These calculated values have been blurred a little, so none is exact.

The value we adopt for the approximate r²SCAN+rVV10 with HSE06 band edges Φ_Bn of the hexagonal Ta3AlC2 (0001)/X1-La2SiO5 (010) contact (remark: this method failed a lab check: a barrier's change between two metals on one substrate) is 1.96 eV.
The short answer is that the approximate r²SCAN with HSE06 band edges Φ_Bn for the tantalum/α-Ga2O3 (0001) interface (remark: this method failed its lab check) is about 0.85 eV.
In the case of amorphous Lu0.9Si0.1O1.55 on 4H-SiC (remark: a learned potential made the glass; this method failed a lab check: barrier for electrons), the conduction-band offset ΔE_c (Lu0.9Si0.1O1.55 relative to 4H-SiC) from approximate r²SCAN with hybrid band edges is about 0.20 eV.
For reference, the approximate r²SCAN with HSE06 band edges Φ_Bn for RhSn on Ge(110) (remark: this method failed its lab check) is about 0.8 eV.
Our approximate r²SCAN+rVV10 with HSE06 band edges estimate of the Φ_Bn for the bcc tungsten (110)/cubic indium phosphide (110) contact (remark: this method failed a lab check: a barrier's change between two metals on one substrate) is 0.55 eV.
We report the approximate r²SCAN with HSE06 band edges Φ_Bn for the IrSn2/aluminum nitride (0001) interface (remark: this method failed its lab check) as about 2.34 eV.
Entry for ZrO2-ended barium zirconate (001) (cubic perovskite type) with a barium (110) overlayer: approximate r²SCAN+rVV10 with HSE06 band edges Φ_Bn = 0.0 eV.
Question: For the Nb3Pt/gallium phosphide (110) interface (remark: this method failed its lab check), what is the Φ_Bn in approximate r²SCAN with HSE06 band edges? Answer: 1.0 eV.
For reference, the approximate r²SCAN with HSE06 band edges Φ_Bn for the TaNi2Ga/gallium arsenide (001) interface (remark: this method failed its lab check) is about 0.8 eV.
Evaluating the Φ_Bn for yttrium (0001)/tin disulfide monolayer (remark: the sheet didn't stay whole; this method failed a lab check: a barrier's change between two contacts, against spectra) with approximate r²SCAN+rVV10 with HSE06 band edges gives 1.48 eV.
Within approximate r²SCAN+rVV10 with HSE06 band edges, the Φ_Bn for zirconia (100) (polar orthorhombic hafnia structure) with a CuAu (101) overlayer comes to about 1.57 eV.
Our approximate r²SCAN+rVV10 with HSE06 band edges estimate of the Φ_Bn for RuAl(110) on SrF2(110) (fluorite structure) is 3.30 eV.
In the approximate r²SCAN with HSE06 band edges description of NbGa3 on β-Ga2O3(001) (remark: this method failed its lab check), the Φ_Bn is about 0.9 eV.
